melt-quenched amorphous As24Ge48Se28 was studied in ML-r2SCAN+rVV10 (remark: a learned potential made the glass), where its density equals 4.91 g/cm³.
Within ML-r2SCAN+rVV10, amorphous Mg38W18Se44 (remark: a learned potential made the glass) is found to have a density of 5.28 g/cm³.
Within ML-r2SCAN+rVV10, amorphous Zr59La29Si12 oxide (remark: a learned potential made the glass) is found to have a density of 5.42 g/cm³.
Within ML-r2SCAN, a-B13Fe79Si8 (remark: a learned potential made the glass) is found to have a density of 7.18 g/cm³.
Within ML-r2SCAN+rVV10, amorphous Zn42Hf27Sn22In9 oxide (remark: a learned potential made the glass) is found to have a density of 7.21 g/cm³.
melt-quenched amorphous B0.48Si0.44P0.08O1.8 was studied in ML-r2SCAN+rVV10 (remark: a learned potential made the glass), where its density equals 2.07 g/cm³.
melt-quenched amorphous Y0.42Al0.34Si0.24O1.62 was studied in ML-r2SCAN+rVV10 (remark: a learned potential made the glass), where its density equals 3.92 g/cm³.
melt-quenched amorphous Ge9Sn6Te85 was studied in ML-r2SCAN+rVV10 (remark: a learned potential made the glass), where its density equals 5.71 g/cm³.
Within ML-r2SCAN+rVV10, melt-quenched amorphous Mg0.47Si0.3P0.23O1.645 (remark: a learned potential made the glass) is found to have a density of 2.74 g/cm³.
Within ML-r2SCAN+rVV10, melt-quenched amorphous Ga26Ge42Te32 (remark: a learned potential made the glass) is found to have a density of 5.38 g/cm³.
Within ML-r2SCAN+rVV10, melt-quenched amorphous Ca0.56Nb0.44O1.66 (remark: a learned potential made the glass) is found to have a density of 3.92 g/cm³.
Within ML-r2SCAN+rVV10, melt-quenched amorphous S10Si19Te71 (remark: a learned potential made the glass) is found to have a density of 4.69 g/cm³.